Machine-learning estimates, not calculations

## monoclinic HfO2 (P21/c), Li on the Hf sublattice in the first coordination shell of the Ti-on-Hf substitution
surrogate HSE06 results
binding energy (attraction positive) for Li_Hf(+1) + Ti_Hf(0) → Li_Hf–Ti_Hf(+1): 0.29 eV